Estimates, from a fitted model

For each compound: ML-estimated Debye temperature [K]; ML-estimated highest optical mode frequency [meV]; ML-estimated formation enthalpy per atom [eV/atom]
AsSeSn 210, 29, -0.26
Ti3Sn2Sb4Ru4Pt3 260, 34, -0.54
Cu2H8S3N2O12 350, 400, -1.0
Cd0.99Cr0.01S 220, 36, -0.78
Cu2OSi4 430, 70, -0.40
As2Ba2Ca 200, 23, -1.3
CeN2 450, 110, -1.3
Ag2Se4SiZn (I222, orthorhombic) 200, 52, -0.47